amorphous Nb37Ni30Ta28Pb5 oxide / ML-r2SCAN with HSE06's shift (remark: a learned potential made the glass; this method failed a lab check) / predicted Tauc gap 4.20 eV
HfAl<sub>2</sub>Si in No. 63 / ML-DFT-r2SCAN / plasma frequency 4.22 eV
monolayer HfSe2 on PtTe2 / ML-r2SCAN+rVV10 with HSE06 band edges (remark: this method failed a lab check) / electron barrier 0.22 eV
Pb(111) on BaO(001) / ML-r2SCAN+rVV10 with HSE06 band edges / electron barrier 1.45 eV